Source of all values: a machine-learned model estimating the named method's output, not calculations or measurements. Some random noise has been added.

Our estimated DFT (r2SCAN) estimate of the dopant segregation energy (best interface site relative to the semiconductor interior, negative if the interface is preferred) for a single Cu interstitial sitting between the Lu (hcp) film and the Si(111) surface (remark: an idealized interface) is about -2.2 eV.
We consider Hf at an interstitial site at the interface that SiGe(110) forms with Ti5Ge3 (Mn5Si3 type) (remark: an idealized interface), for which the estimated DFT (r2SCAN) segregation energy (final minus initial energy as the dopant leaves the semiconductor interior for the best interface site) is -1.9 eV.
When V3Sn (relaxed from COD 1540204) on Si(111) with an extra Mn atom between lattice sites at the interface (remark: an idealized interface) is treated with estimated DFT (r2SCAN), the interface segregation energy (lowest-energy interface site minus semiconductor bulk site) is -2.3 eV.
In the case of the Mg_Si substitutional defect at the plane of contact between Nb3Pt and Si(110) (remark: an idealized interface), the interface segregation energy (referenced to the dopant inside the semiconductor, negative if the best interface site attracts it) from estimated DFT (r2SCAN) is about -2.8 eV.
Checked the estimated DFT (r2SCAN) segregation energy per atom (most stable interface position minus a position inside the semiconductor) for the Pt interstitial at the Cu/Si(111) interface (remark: an idealized interface) and got about -1.50 eV.
Estimated DFT (r2SCAN) puts the dopant segregation energy (best interface site relative to the semiconductor interior, negative if the interface is preferred) for the ErSi/SiGe(001) heterointerface hosting S occupying one Si site (remark: an idealized interface) at about -4.7 eV.
Q: What is the estimated DFT (r2SCAN) interface segregation energy (lowest-energy interface site minus semiconductor bulk site) for an interface between La and Si(001) containing a single Ta interstitial (remark: an idealized interface)? A: -1.7 eV.
Using estimated DFT (r2SCAN), we find that the segregation energy (best interface site versus semiconductor bulk, negative values favour pile-up) for interstitial Co at the buried interface of ZrW2 (relaxed from COD 1540828)-covered Si(110) (remark: an idealized interface) is -2.1 eV.
Entry for interstitial S at the Si(001) face beneath a layer of Ta2Co (relaxed from COD 1524529) (remark: an idealized interface): estimated DFT (r2SCAN) segregation energy (energy change on moving the dopant from inside the semiconductor to its most stable interface site) = -1.85 eV.
In the case of an interstitial vanadium atom at an interface site in the NbO/Ge(111) stack (remark: an idealized interface), the segregation energy (minimum dopant energy over interface sites minus its energy within the semiconductor) from estimated DFT (r2SCAN) is -4.0 eV.
In the case of a single Sb atom replacing Si at the buried interface of CaAl2-covered Si(111) (remark: an idealized interface), the segregation energy from estimated DFT (r2SCAN) is -1.17 eV.
